Machine-learning estimates for known or invented materials (not simulated directly)

With ML-r2SCAN+rVV10, we obtain for Sc₂O₂Se in C2/c, #15 a predicted least direct gap of 2.5 eV.
Calculations on HfTiMoCo in P3, #143 with ML-r²SCAN yield a reflectance (650 nm) of 58 %.
Calculations on Sn₂PoSe₂O in Fm3̄m, #225 with ML-r2SCAN+rVV10 yield a resistivity times mean free path of 66 ×10⁻¹⁶ Ω m².
With ML-r²SCAN, we obtain for Sc₄GaAlC₂ in P6̄m2, #187 a hydrostatic bulk modulus of 95 GPa.